Estimates, from a fitted model

# ML-estimated fundamental gap [electron-volts]
Rb2ZnGe3Se8 is 2.27
TlSb3PbS6 is 1.46
Sr3As2S8 is 2.41
CdGaSbSe is 0.99
AuAsO4 is 2.69
Nb6VSb3O23.75S1.25 is 2.76
Al0.342Cr0.018Fe2.41O4 is 2.23
NaTb0.92Gd0.08O2 is 5.35
TiGeO3 [R-3] is 2.14
SnAg2EuS4 is 1.87
BiSe0.99S0.01Br is 1.54
BiAgK2F6 [Fm-3m] is 3.60
Bi13Se17Br3 is 0.71
In0.3Al0.7N0.13P0.87 is 1.97
In1.5Cu0.18Se2.82 is 1.23
TaK7P4 [Pmn2_1] is 1.58
Ge0.2Sn0.8O is 1.62
Hg3S1.9Se0.1I2 is 2.18
TmSbS4 is 1.84
SnCs2I2Cl4 is 2.51
Ga0.4In0.6P is 1.84
Ba0.99Eu0.01Li2GeSe4 is 2.45
Cr2Te3O12 is 2.36
Ga0.4Sb1.6Se0.006 is 0.34
Li0.5Mg0.02Cd1.73GeS4 is 2.85
Nb3N5 is 1.40
ScBi0.08N0.92 is 0.92
CuAs2S4 is 1.41
Cu1.791Ag0.199Zn1.03Sn0.99Se4 is 1.00
Cr2InS7YbZn is 1.39
NbRb2KO4 [P-1] is 4.75
SmK3Te3 is 2.14